compound  symmetry  system  method  remark  result
Cs2K14Sr21Y3O8  P4/mmm, #123  -  ML-DFT-r2SCAN  -  E_form -0.98 eV atom⁻¹
amorphous La66Mg15Si12Al7 oxide  -  -  ML-r²SCAN+rVV10  a learned potential made the glass  density 5.46 g/cc
Sr5Co2Si2O8  R-3, #148  -  ML-DFT-r2SCAN  -  shear modulus μ 51 GPa
NbNi2Te2 homobilayer  -  -  ML-r²SCAN+rVV10  this method failed a lab check  work of adhesion (Wad) 0.376 J m-2
(SiO2)0.897(TiO2)0.072(La2O3)0.031 glass  -  -  ML-DFT-r2SCAN  a learned potential made the glass  predicted E_gap (incl. tail states) 3.85 eV
InTa5C4  C2/m, #12  (001) surface  ML-DFT-r2SCAN  -  workfunction 3.94 eV
cubic BaF2(111) grown on monoclinic BiScO3(010)  -  -  ML-r²SCAN+rVV10 with HSE06 band edges  -  valence-band offset (BaF2 minus BiScO3) -2.95 eV
film of Ag(001) on BaWO4(001)  -  -  ML-r²SCAN+rVV10  this method failed a lab check  separation work 0.49 J m-2
cubic V3Sn(100) contact to hexagonal CaAgAs(10-10)  -  -  ML-r²SCAN+rVV10 with HSE06 band edges  this method failed a lab check  Schottky barrier to the conduction band 0.06 eV
scheelite lanthanum orthoniobate  -  Dy replacing La (Dy_La), at the allowed chemical potentials that minimize its formation energy  ML-r²SCAN with HSE06 band edges  further charges may be stable  formation energy with the Fermi level at midgap 0.23 eV
BaCaNi3  P3m1  -  ML-r²SCAN+rVV10  -  predicted band gap 0.00 eV
Ir in Au at 500 K  -  -  ML-DFT-r2SCAN  -  free energy of grain boundary segregation -0.06 eV